{"formula": "Tl-doped Pd at 400 K", "xc": "ML-r2SCAN", "Gibbs energy of GB segregation [eV]": -0.31}
{"formula": "Cd-doped Mo at 650 K", "xc": "ML-r2SCAN", "Gibbs energy of GB segregation [eV]": -1.00}
{"formula": "Sr2Hf3O8", "sg": "C2/m", "xc": "ML-r2SCAN", "remark": "without LO-TO splitting", "highest optical phonon frequency at Γ [cm-1]": 665}
{"formula": "ZnO/In0.375Ga0.625N on ZnO(0001)", "xc": "ML-HSE06 + spin-orbit coupling", "remark": "this method failed a lab check", "ΔEv (ZnO relative to In0.375Ga0.625N) [eV]": -0.28}
{"formula": "amorphous Ga14Si17Te65Se4", "xc": "an ML model of a learned potential", "density [g cm⁻³]": 4.71}
{"formula": "Cu2HfI6", "sg": "C2/m", "case": "(001) surface", "xc": "ML-r2SCAN", "ionization potential [eV]": 5.59}
{"formula": "LiZn2AlSe4", "sg": "I-42m", "xc": "ML-r2SCANh", "remark": "without LO-TO splitting", "highest optical phonon frequency at Γ [cm-1]": 406}
{"formula": "crystalline NbTiC2 on top of a-ZrO2, interfacial oxygen 7 nm⁻²", "xc": "ML-r2SCAN", "remark": "a learned potential made the glass", "work of separation W_sep without relaxation [J/m2]": 3.21}
{"formula": "cubic CaO(100) grown on cubic Ge(100)", "xc": "ML-r2SCAN+rVV10", "remark": "this method failed a lab check", "work of separation [J/m2]": 0.73}
{"formula": "CsRb2Bi", "sg": "Fm-3m", "case": "300 K", "xc": "ML-r2SCAN+rVV10", "isotopically pure lattice thermal conductivity [W/mK]": 0.50}
{"formula": "Mn2Ni3Pt3", "sg": "Pmmm", "case": "(212) surface", "xc": "ML-r2SCAN", "surface energy σ [J/m2]": 2.07}
{"formula": "La2Ti2O7", "sg": "Fd-3m", "case": "V(O) migration, ion charge: -2, path: the easiest", "xc": "ML-r2SCAN on a learned potential's paths", "migration energy barrier [eV]": 0.42}